Properties predicted by machine learning (not first-principles results):

When a dilute Fe solute in Zn [P63/mmc] is calculated with ML-r2SCAN meta-GGA, the heat of solution ΔH_sol from the pure element is 0.6 eV.
When β-AlGaO3/β-Al0.5In0.25Ga1.25O3 on β-Al0.5In0.25Ga1.25O3(001) is calculated with an ML model of a dielectric-dependent hybrid + SOC (remark: this method failed a lab check), the valence band lineup (β-AlGaO₃ measured from β-Al₀.₅In₀.₂₅Ga₁.₂₅O₃) is -0.2 eV.
We ran ML-r2SCAN meta-GGA on LaSiTaO₆ [P312] and found that its static dielectric constant ε0 is 23.
We ran ML-r²SCAN+rVV10 on a tetragonal BaTiO₃(110)/Mo(110) stack (remark: this method failed a lab check) and found that its work of separation (WoS) is 2.1 J/m².
We ran ML-r²SCAN+rVV10 with HSE06 band edges on an O substitutional on Br (O_Br) in CsNiCl3-type cesium cadmium bromide (in the growth regime where the defect forms most readily) (remark: further charges may be stable) and found that its defect formation energy E^f for a mid-gap Fermi level is 1.8 eV.
When amorphous Zr46Nb37La17 oxide is calculated with ML-r²SCAN+rVV10 (remark: a learned potential made the glass), the per-atom formation energy is -3.4 eV per atom.
When Sc₂O₃(110) covered by Bi(0001) is calculated with ML-r²SCAN+rVV10 (remark: this method failed a lab check), the interfacial cleavage energy is 0.4 J/m².
When the Zn₁₀P₆O₂₄Se(0001) surface [P-3] (from the bulk band edges) is calculated with ML-r2SCAN meta-GGA, the IP is 6.9 eV.
When Ni₅SrSb₂ [Immm] is calculated with ML-r²SCAN+rVV10, the ħω_p is 3.3 eV.
When the Ga–Ru antisite pair in Ga₃RuCa₄ [P4/mmm] (charge: 0) is calculated with ML-r2SCAN meta-GGA, the energy required to interchange two atoms on nearby lattice sites is 0.4 eV.
When bowieite (rhodium(III) sulfide) is calculated with ML-r²SCAN+rVV10, the G-modulus is 94 GPa.
When the (102) surface of FePd5 [P4/mmm] is calculated with ML-r2SCAN meta-GGA, the work function is 4.9 eV.
When S in Au at 400 K is calculated with ML-r2SCAN meta-GGA, the grain-boundary segregation free energy ΔG_seg is -0.7 eV.
We ran ML-r²SCAN with HSE06 band edges on a GdB₂ contact to AlP(110) (remark: this method failed a lab check; 4f levels left out) and found that its n-type barrier height is 0.7 eV.
When the Pt₈Co(100) surface [I4/mmm] is calculated with ML-r2SCAN meta-GGA, the E_surf is 2.1 J/m².
We ran ML-r²SCAN+rVV10 with HSE06 band edges on 1L BiOBr/As(0001) (remark: this method failed a lab check) and found that its n-type barrier height is -0.1 eV.
When Zr₄La₁₀O₂₃ [Amm2] is calculated with ML-r²SCAN0 (remark: without LO-TO splitting), the highest-frequency Γ mode without LO–TO splitting is 691 1/cm.
When the C₆H₇NO₃(001) surface [P2₁/m] is calculated with ML-r²SCAN+rVV10, the E_surf is 0.2 J/m².
We ran ML-r²SCAN, averaged at 300 K, over all directions on NbPuCsO₆ [Imma] and found that its direction-averaged hole mass is 7 m_e.
When amorphous Si62Al30Ta8 oxide is calculated with ML-r2SCAN meta-GGA (remark: a learned potential made the glass), the estimated Eg including tail states is 4.1 eV.
We ran ML-r2SCAN meta-GGA on strontium metaphosphate [P2₁/c] (remark: without LO-TO splitting) and found that its highest-frequency Γ mode without LO–TO splitting is 1296 1/cm.
We ran ML-r²SCAN with HSE06 band edges on a ScRe₂ contact to AlSb(110) (remark: this method failed a lab check) and found that its n-type barrier height is 0.7 eV.
We ran ML-r2SCAN meta-GGA on Hf5Zr4Bi10Pt4Rh6 [P21] and found that its static dielectric constant ε0 is 26.
We ran ML-RPBE on the CdPd₃Mn₂(110) surface [P2/m] and found that its NH₂ adsorption energy (RPBE) is 0.0 eV.